Values estimated by a neural network for materials that may not exist (not first-principles results).

K4PbSb2F14 (P-1)
functional: ML-r2SCAN
remark: without LO-TO splitting
highest-frequency Γ mode without LO–TO splitting: 537 cm^-1

BaCo2CaP(100) surface (P4/nmm)
functional: ML-r2SCAN+rVV10
specific surface energy: 0.75 J/m^2

In0.1875Al0.125Ga0.6875As0.1875P0.8125/Ga0.875Al0.125As heterostructure on a (001) In0.125Ga0.875As substrate
functional: ML-HSE06 with spin–orbit coupling
remark: this method failed a lab check
valence band offset ΔEv (positive if lower in the second layer): -0.26 eV

WOsB3 (P63mc)
functional: ML-r2SCAN
ΔHf: -0.21 eV per atom

GeO2(101) surface (P41212)
functional: ML-r2SCAN
ionization potential: 8.03 eV

As30Se26S21 (P31m), S migration by the vacancy mechanism, charge: -2, path: the easiest
functional: ML-HSE06 on a learned potential's paths
Em: 1.09 eV

In10Sn3Ge2Se25 (P1)
functional: ML-HSEsol
εs: 10.8

Mo(110) on a MgMoN2(10-12) substrate
functional: ML-r2SCAN+rVV10 with HSE06 band edges
remark: this method failed a lab check
n-type barrier height: 1.09 eV

two-layer AlGeTe3 slab
functional: ML-r2SCAN+rVV10
remark: this method failed a lab check
energy per unit area required to separate the layers: 0.249 J/m^2

Li2Ca2Ge2Se5 (P-3m1)
functional: ML-G0W0 with spin-orbit coupling
predicted Eg: 1.78 eV

Sr6PdCu (R-3)
functional: ML-r2SCAN
B0: 17.0 GPa

ZnPdO2 (P42/mmc)
functional: ML-r2SCAN
effective mass of holes: 1.53 m0

Cmcm NbB(010) on R-3 CaPdF6(01-12)
functional: ML-r2SCAN+rVV10 with HSE06 band edges
remark: this method failed a lab check
n-type barrier height: 0.89 eV

Ga3In5O12 (Ia-3d)
functional: ML-r2SCAN
B0: 161 GPa

Ba2TaTePd5 (P3m1)
functional: ML-r2SCAN
B0: 62 GPa

LiSc2AlSbPt (Fm-3m)
functional: ML-HSE06
predicted Eg: 0.00 eV

largely disordered LuIr on amorphous HfO2 with 2 O/nm² between them
functional: ML-r2SCAN
remark: a learned potential made the glass
unrelaxed interfacial separation energy per unit area: 4.51 J/m^2

NbO(AsO4) (Cmc21)
functional: ML-r2SCAN
εs: 15.3

AlAs/GaP0.625As0.375 heterostructure on a (001) GaAs substrate
functional: ML-HSE06 with spin–orbit coupling
remark: this method failed a lab check
valence band offset ΔEv (positive if lower in the second layer): -0.41 eV

La2Y3Zn15Sn10 (R-3m), (10-14) surface
functional: ML-RPBE
energy of adsorption of CO (GGA-RPBE): -0.60 eV

Ir3Sc4 (R-3), (01-15) surface
functional: ML-r2SCAN
specific surface energy: 1.57 J/m^2

AgGaAl4S8 (P-42m), interstitial Na, in the growth that favours it most
functional: ML-r2SCAN+rVV10 with HSE06 band edges
remark: further charges may be stable
defect formation energy at mid-gap: 1.19 eV

Cs2TeI6 (P6522)
functional: ML-r2SCAN+rVV10
predicted Eg: 1.74 eV

Sr2YSbO6 (P21/c), Zr on Y's site
functional: ML-r2SCAN with HSE06 band edges
remark: further charges may be stable
ε(0/-) − Ev: 4.99 eV